Compound & Symmetry & Method & Effective hole mass [m₀] \\
\hline
Ca3SrZn2W2O12 & R3m & ML-r²SCAN & 2.01 \\
Fr3SrCa2F9 & #164 & ML-r²SCAN & 8.8 \\
Rb9Mn3B3As8 & #15 & ML-r2SCAN+rVV10 & 6.8 \\
CuSe2Br & #14 & ML-r2SCAN+rVV10 & 1.82 \\